formula & symmetry & functional & result \\
\hline
RhNiSi$_{2}$(100) slab & P2$_{1}$/m, No. 11 & ML-r2SCAN meta-GGA & adsorption energy of OH by r2SCAN -1.09 eV \\
Ba$_{3}$AlIn$_{6}$Fe$_{2}$Ir & P31m, No. 157 & ML-r2SCAN meta-GGA & formation energy -0.28 eV/atom \\